{"compound": "ErSi₂F₅", "space_group": "Pbam", "method": "ML-r2SCAN+U", "remark": "without LO-TO splitting", "highest zone-center phonon frequency [cm-1]": 742}
{"compound": "K2PdF4", "space_group": "C2/m", "method": "ML-r2SCAN", "remark": "without LO-TO splitting", "highest zone-center phonon frequency [cm-1]": 522}
{"compound": "Li₁₂Cd₂Sn₄B₂O₁₉", "space_group": "Cmc2₁", "method": "ML-r2SCAN", "remark": "without LO-TO splitting", "highest zone-center phonon frequency [cm-1]": 1056}
{"compound": "Cu₂CdIn₂S₅", "space_group": "Cm", "method": "ML-r2SCAN+rVV10", "remark": "without LO-TO splitting", "highest zone-center phonon frequency [cm-1]": 347}
{"compound": "SrTi₄(AsS₄)₆", "space_group": "R3̄", "method": "ML-r2SCAN", "remark": "without LO-TO splitting", "highest zone-center phonon frequency [cm-1]": 466}
{"compound": "magnesium manganite", "space_group": "I4₁/a", "method": "ML-r2SCAN+U", "remark": "without LO-TO splitting", "highest zone-center phonon frequency [cm-1]": 653}
{"compound": "Ag2AuSbS4", "space_group": "Pmn21", "method": "ML-r2SCAN+rVV10", "remark": "without LO-TO splitting", "highest zone-center phonon frequency [cm-1]": 376}
{"compound": "Sr₄IrO₆", "space_group": "R3̄c", "method": "ML-r2SCAN", "remark": "without LO-TO splitting", "highest zone-center phonon frequency [cm-1]": 574}
{"compound": "diphosphorus trisulfide", "space_group": "Pnn2", "method": "ML-r2SCAN+rVV10", "remark": "without LO-TO splitting", "highest zone-center phonon frequency [cm-1]": 532}
{"compound": "MnSnGeO₅", "space_group": "Pnma", "method": "ML-r2SCAN+U", "remark": "without LO-TO splitting", "highest zone-center phonon frequency [cm-1]": 871}
{"compound": "Ag4Ta7NbF48", "space_group": "P1", "method": "ML-r2SCAN", "remark": "without LO-TO splitting", "highest zone-center phonon frequency [cm-1]": 792}
{"compound": "In₃S₄", "space_group": "Fd3̄m", "method": "ML-r2SCAN", "remark": "without LO-TO splitting", "highest zone-center phonon frequency [cm-1]": 288}
{"compound": "Co₂SiRh₄Au₅", "space_group": "F4̄3m", "method": "ML-r2SCAN", "remark": "without LO-TO splitting", "highest zone-center phonon frequency [cm-1]": 295}
{"compound": "V₇Ru₆B₈", "space_group": "P6/m", "method": "ML-r2SCAN", "remark": "without LO-TO splitting", "highest zone-center phonon frequency [cm-1]": 724}
{"compound": "Sn₂Sb₂Se₅", "space_group": "I4mm", "method": "ML-r2SCAN+rVV10", "remark": "without LO-TO splitting", "highest zone-center phonon frequency [cm-1]": 187}
{"compound": "Rh₄InAs₃", "space_group": "Pm", "method": "ML-r2SCAN", "remark": "without LO-TO splitting", "highest zone-center phonon frequency [cm-1]": 268}
{"compound": "AgAsF4", "space_group": "I4/mcm", "method": "ML-r2SCAN", "remark": "without LO-TO splitting", "highest zone-center phonon frequency [cm-1]": 543}
{"compound": "Cu₄MgO₅", "space_group": "I4/m", "method": "ML-r2SCAN+U", "remark": "without LO-TO splitting", "highest zone-center phonon frequency [cm-1]": 576}
{"compound": "Gd₂Zn₂O₅", "space_group": "C2/m", "method": "ML-r2SCAN", "remark": "without LO-TO splitting", "highest zone-center phonon frequency [cm-1]": 614}
{"compound": "KNa₂Zr₆F₂₄", "space_group": "Imm2", "method": "ML-r2SCAN", "remark": "without LO-TO splitting", "highest zone-center phonon frequency [cm-1]": 605}
{"compound": "CaVO₃F", "space_group": "C2/m", "method": "ML-r2SCAN", "remark": "without LO-TO splitting", "highest zone-center phonon frequency [cm-1]": 955}
{"compound": "bismuth selenobromide", "space_group": "Pnma", "method": "ML-r2SCAN+rVV10", "remark": "without LO-TO splitting", "highest zone-center phonon frequency [cm-1]": 193}
{"compound": "InNb₄S₈", "space_group": "F4̄3m", "method": "ML-r2SCAN", "remark": "without LO-TO splitting", "highest zone-center phonon frequency [cm-1]": 410}
{"compound": "CsGdZnSe₃", "space_group": "Cmcm", "method": "ML-r2SCAN+rVV10", "remark": "without LO-TO splitting", "highest zone-center phonon frequency [cm-1]": 229}
{"compound": "Li₄CuGaSe₄", "space_group": "P2₁/m", "method": "ML-r2SCAN", "remark": "without LO-TO splitting", "highest zone-center phonon frequency [cm-1]": 379}
{"compound": "Lu₅Te₇", "space_group": "C2/m", "method": "ML-r2SCAN+rVV10", "remark": "without LO-TO splitting", "highest zone-center phonon frequency [cm-1]": 172}
{"compound": "BaMgBeZn₄Te₇", "space_group": "I4̄", "method": "ML-HSEsol", "remark": "without LO-TO splitting", "highest zone-center phonon frequency [cm-1]": 415}
{"compound": "Li₃LaSc₂Se₂O₄", "space_group": "P2₁/c", "method": "ML-r2SCAN", "remark": "without LO-TO splitting", "highest zone-center phonon frequency [cm-1]": 665}
{"compound": "Mg₂CdSe₃", "space_group": "P6₃/mcm", "method": "ML-r2SCAN", "remark": "without LO-TO splitting", "highest zone-center phonon frequency [cm-1]": 294}
{"compound": "RbAgI₂", "space_group": "P4/nmm", "method": "ML-r2SCAN+rVV10", "remark": "without LO-TO splitting", "highest zone-center phonon frequency [cm-1]": 130}
{"compound": "Bi4Nb4O15Cl2", "space_group": "P-1", "method": "ML-r2SCAN", "remark": "without LO-TO splitting", "highest zone-center phonon frequency [cm-1]": 912}
{"compound": "HgMg₃S₄", "space_group": "P4̄3m", "method": "ML-r2SCAN", "remark": "without LO-TO splitting", "highest zone-center phonon frequency [cm-1]": 347}